Estimates, from a fitted model

# ML-estimated Debye temperature [K]; ML-estimated formation enthalpy per atom [eV per atom]; ML-estimated coefficient of thermal expansion [ppm/K]
SrPt4Re12 intermetallic (Im-3), 296 -0.13 6.0
strontium niobium zinc oxide (Sr3Nb2ZnO9), 401 -3.04 10.4
Pb11Co2 intermetallic, 108 0.05 22.7
Ge2InSc5, 375 -0.81 12.2
eta-W3Ni3C, 413 -0.12 7.2
SrSb2, 203 -0.70 16.6
YIn2Au2 intermetallic, 181 -0.59 15.8
YSi3Ho, 393 -0.76 11.7
copper sodium bismuth selenide (Cu0.304Na0.016Bi2Se3), 159 -0.33 15.1
Na2SnPb intermetallic, 158 -0.24 35.7
barium nickel cobalt arsenide (BaNi1.83Co0.17As2), 245 -0.71 15.1
ErGe2Os2, 261 -0.45 9.1
V0.8Nb0.2 intermetallic, 328 -0.07 8.0
Ta0.9Nb0.1, 252 -0.04 6.8
La6Mn intermetallic, 145 -0.03 11.5
NiMn2Sr2As2O2, 262 -1.55 15.8
molybdenum antimonide (Mo3Sb), 373 -0.05 7.4
GdHg2 intermetallic, 168 -0.53 19.4
Ga2Ni, 341 -0.34 14.4
RbAl intermetallic (I4_1/acd), 163 -0.01 33.7
mercury antimonide (HgSb), 140 0.01 15.2
Mg0.55Li0.45, 384 -0.06 36.9
Ni2Mn0.7In1.3 intermetallic, 279 -0.24 14.5
AlCuTi, 423 -0.37 12.5